Output of a DFT surrogate for possibly hypothetical materials (not simulated directly):

ML-r2SCAN+rVV10 run on LaBr3 bilayer (remark: this method failed a lab check) finished: work of adhesion = 0.286 J/m2
ML-r2SCAN+rVV10 run on PbBi2Se4 bilayer (remark: this method failed a lab check) finished: work of adhesion = 0.294 J/m2